Surrogate-model predictions

According to ML-estimated HSE06 hybrid DFT, Ni_i-B_C in cubic C (carbon) [Fd-3m] (remark: shallow levels aren't counted) has an acceptor ionization energy (0/-1) of 3.59 eV.
At the estimated HSE06 hybrid DFT level, Li_i-Ti_Zn in ZnSe (zinc selenide) (remark: shallow levels aren't counted) shows a (+3/+2) charge transition level above the VBM of 0.54 eV.
At the ML-HSE06 hybrid DFT level, a vacancy of O next to interstitial Li in β-Ga2O3 [C2/m] (remark: shallow levels aren't counted) shows a (+3/+1) charge transition level above the VBM of 2.39 eV.
According to ML-estimated HSE06 hybrid DFT, Cu_i-Cl_i in GaP (gallium phosphide) (remark: shallow levels aren't counted) has a (+2/+1) charge transition level above the VBM of 0.7 eV.
According to ML-estimated HSE06 hybrid DFT, Ni_i-N_Se in 2H-tungsten diselenide [P6_3/mmc] (remark: shallow levels aren't counted) has an acceptor ionization energy (0/-1) of 1.21 eV.
At the surrogate HSE06 hybrid DFT level, C on O's site next to Te on O's site in MgO [Fm-3m] (remark: shallow levels aren't counted) shows a (-1/-2) charge transition level above the VBM of 4.5 eV.
According to ML-estimated HSE06 hybrid DFT, As on O's site next to a vacancy of O in alpha-Al2O3 [R-3c] (remark: shallow levels aren't counted) has an acceptor ionization energy (0/-1) of 4.85 eV.
At the surrogate HSE06 hybrid DFT level, K_i-S_C in 4H-silicon carbide [P6_3mc] (remark: shallow levels aren't counted) shows a (+2/+1) charge transition level above the VBM of 2.06 eV.